Properties predicted by machine learning for known or invented materials

Calculations on tetragonal Gd₄Zr₁₂ScTi₄In₃ in P4/nmm, #129 with ML-r²SCAN+rVV10 yield a shear modulus μ of 38.3 GPa.
With ML-r2SCAN, we obtain for hexagonal SmPuGa₃Ge₃Ir₆ in P6₃/mmc, #194 a shear modulus μ of 79 GPa.
With ML-PBEsol, we obtain for tetragonal ZrGe₂Si in I-42d, #122 a shear modulus μ of 55 GPa.
Calculations on FeIr3Al4 in P4/mmm with ML-r2SCAN yield a shear modulus μ of 132 GPa.
Calculations on orthorhombic Nb₅Al in Cmmm, #65 with ML-r2SCAN yield a shear modulus μ of 53 GPa.
Calculations on hexagonal Sr₂Zr₄Pa₆Ga₃Ru₉Pt₁₆ in P6₃mc, #186 with ML-r2SCAN yield a shear modulus μ of 68 GPa.
With ML-r2SCAN, we obtain for cubic Fe₄Ga₃N in Im-3m, #229 a shear modulus μ of 73 GPa.
Calculations on rhombohedral Ca₃Mg₇Ag₂ in R-3m, #166 with ML-r2SCAN yield a shear modulus μ of 18.2 GPa.